Estimates only: a machine-learned model predicted what each named method would give, and no value below is a calculation or measurement. Some random noise has been added.

The ML-estimated HSE06 result for the total binding energy (energy released on assembling the neutral cluster from isolated neutral defects) of a single N2AsV defect in α-Ge is about 5.08 eV.
Applied to a La substitutional on Ge paired with Zn at an interstitial site in zinc blende Si0.5Ge0.5 (alloy in an ordered configuration), ML-estimated HSE06 gives the complex binding energy (isolated defects minus complex) for neutral pair from neutral constituents as 2.7 eV.
If you need the binding energy Eb (> 0 is attractive) for neutral defects for the molybdenum interstitial neighboring a magnesium substitutional in α-germanium, ML-estimated HSE06 gives 2.0 eV.
For a tungsten-vacancy complex in Si, ML-estimated HSE06 gives the binding energy (positive if they attract) (between neutral defects) as 2.2 eV.
Our ML-estimated HSE06 estimate of the pairing energy (neutral defects, positive if bound) for a Zn_{Ge}-V_{Ge} pair in diamond-cubic Ge (Fd-3m, no. 227) is about 1.07 eV.
This section concerns the Mo<sub>i</sub>–Sc<sub>i</sub> pair in diamond cubic Si, whose binding energy (positive if they attract) (between neutral defects) in ML-estimated HSE06 is about 1.1 eV.
Entry for the (N_Ge–Ta_Si) defect complex in zinc-blende Si₀.₅Ge₀.₅ (long-range-ordered alloy): ML-estimated HSE06 pair binding energy (> 0 is attractive) for neutral defects = about 2.54 eV.
If ML-estimated HSE06 is used for the complex formed by a substitutional yttrium atom and niobium in an interstitial position in silicon, the resulting E$_{b}$ (neutral defects, energy released on pairing) is about 2.42 eV.
The ML-estimated HSE06 functional places the binding energy (positive if they attract) (between neutral defects) for Sn on Ge's site next to interstitial C in zinc-blende SiGe (F-43m, an ordered alloy) at 0.5 eV.
For a system consisting of an interstitial Al atom added to a vacancy whose nearest neighbours include three In in silicon, the ML-estimated HSE06 interstitial binding energy (relative to the existing neutral cluster and a distant neutral interstitial, positive if bound) is about 2.2 eV.
Checked the ML-estimated HSE06 binding energy (positive if they attract) (between neutral defects) for As on Si's site next to B on Ge's site in zinc-blende SiGe (F-43m, an ordered alloy) and got 1.2 eV.
What does ML-estimated HSE06 give for the total binding energy (neutral cluster relative to all its separate neutral parts, positive if bound) of a dopant-vacancy complex of composition NP2V in diamond-cubic Ge (Fd-3m)? 4.6 eV.
Note on the Te2SeV cluster in α-Ge: total binding energy (fully separated minus clustered, neutral charge states throughout) with ML-estimated HSE06 is 7.1 eV.
Note that the ML-estimated HSE06 binding energy (positive if they attract) (between neutral defects) for the Ta-Ag pair (Ta_Si–Ag_Ge) in zinc-blende SiGe (ordered alloy structure) is 1.77 eV.
